| Compound | Functional | Unrelaxed work of separation [J/m²] |
|---|---|---|
| 1L-MoTe$_{2}$ supported on Sn(100) | ML-r2SCAN+rVV10 | 0.42 |
| 1L-WSi$_{2}$N$_{4}$ supported on IrO$_{2}$(110) | ML-r2SCAN+rVV10 | 0.55 |
| monolayer SnSe on ZrTe2 | ML-r2SCAN+rVV10 | 0.34 |
| 1L-BiOBr supported on NiAl(110) | ML-r2SCAN+rVV10 | 0.28 |
| 1L-InSe supported on VSe$_{2}$ | ML-r2SCAN+rVV10 | 0.25 |
| 1L-SnS supported on Pb(110) | ML-r2SCAN+rVV10 | 0.48 |
| 1L-Bi$_{2}$Te$_{3}$ supported on Co(0001) | ML-r2SCAN+rVV10 | 1.39 |
| monolayer InSe on W(111) | ML-r2SCAN+rVV10 | 4.38 |